Surrogate-model predictions

Compound & Method & Remark & Result \\
\hline
Ti$_2$O(10$\bar{1}$0) grown on K$_2$Te(111) & estimated r²SCAN+rVV10 & this method failed a lab check: work of separation & work of separation (WoS) 1 J m-2 \\
PtSi(100) grown on CuS$_2$(100) & estimated r²SCAN+rVV10 & - & work of separation (WoS) 1.24 J m-2 \\
Zn(0001) on SnO2(101) (rutile structure) & estimated r²SCAN+rVV10 & this method failed a lab check: a work of adhesion's change between two substrates & interfacial cleavage energy 1.35 J m-2 \\
TaC(100) grown on Na$_2$PtO$_2$(010) & estimated r²SCAN+rVV10 & this method failed a lab check: work of separation & work of separation (WoS) 1.51 J m-2 \\
HfMo$_2$(100) grown on Fe$_4$N(100) & estimated r²SCAN+rVV10 & - & work of separation (WoS) 4.98 J m-2 \\
Au(110) grown on Mo$_3$Si(110) & estimated r²SCAN+rVV10 & - & work of separation (WoS) 3.99 J m-2 \\
I4/mmm SrGa4(103) on P42/mnm GeO2(110) & estimated r²SCAN+rVV10 & this method failed a lab check: work of separation & work of separation (WoS) 1.1 J m-2 \\
Pt(111)/SiO$_2$(100) (rutile type) & estimated r²SCAN+rVV10 & this method failed a lab check: a work of adhesion's change between two substrates & interfacial cleavage energy 0.4 J m-2 \\
Mo$_3$Si(111) grown on Pb(111) & estimated r²SCAN+rVV10 & - & work of separation (WoS) 2.56 J m-2 \\
NbAs(101) grown on Cs$_2$O(0001) & estimated r²SCAN+rVV10 & this method failed a lab check: work of separation & work of separation (WoS) 0.75 J m-2 \\
PtS$_2$(0001) grown on CaPtO$_3$(010) & estimated r²SCAN+rVV10 & - & work of separation (WoS) 1 J m-2 \\
P63/mcm Y5Ge3(10-10) on P-6m2 MoP(10-11) & estimated r²SCAN+rVV10 & - & work of separation (WoS) 3.4 J m-2 \\
PdHg(101) grown on NiSb(0001) & estimated r²SCAN+rVV10 & - & work of separation (WoS) 2.53 J m-2 \\
R32 Ni3Se2(10-11) on P63/mmc LaSeF(10-10) & estimated r²SCAN+rVV10 & this method failed a lab check: work of separation & work of separation (WoS) 0.58 J m-2 \\
Pt$_2$Si(112) grown on cubic ZnS(100) & estimated r²SCAN+rVV10 & this method failed a lab check: work of separation & work of separation (WoS) 1.21 J m-2 \\
Be(0001) on ZnAl2O4(001) (spinel structure) & estimated r²SCAN+rVV10 & this method failed a lab check: a work of adhesion's change between two substrates & interfacial cleavage energy 0.93 J m-2 \\